Estimates for ideal, clean interfaces

## rock-salt TbTe(100) on top of cubic antiperovskite Ca3PN(100)
estimated r2SCAN+rVV10 results
remark: this method failed a lab check: work of separation
interface separation energy: 0.97 J/m2

## P63/mmc BaAgP(10-10) on C2/m MgV2O6(001)
estimated r2SCAN+rVV10 results
interface separation energy: 0.83 J/m2

## Pa-3 PdSb2(100) on P42/mnm SnO2(100)
estimated r2SCAN+rVV10 results
remark: this method failed a lab check: work of separation
interface separation energy: 0.67 J/m2

## hexagonal Tb(0001) on top of orthorhombic BaPd(111)
estimated r2SCAN+rVV10 results
interface separation energy: 1.71 J/m2

## Fm-3m Pd(110) on Fm-3m Ni(110)
estimated r2SCAN+rVV10 results
interface separation energy: 3.68 J/m2

## tetragonal XeF2(101) on top of trigonal ZrS2(0001)
estimated r2SCAN+rVV10 results
interface separation energy: 0.19 J/m2

## cubic LaRh2(110) on top of C15 HfMo2(110)
estimated r2SCAN+rVV10 results
interface separation energy: 5.13 J/m2

## cubic ScPd3(100) on top of kesterite Cu2ZnSnS4(100)
estimated r2SCAN+rVV10 results
remark: this method failed a lab check: work of separation
interface separation energy: 2.31 J/m2